Values estimated by a neural network for materials that may not exist.

(021)-oriented Sc₃AlO₆ surface [Pnma, no. 62]; ML-r²SCAN+rVV10; ionization energy: 6.63 eV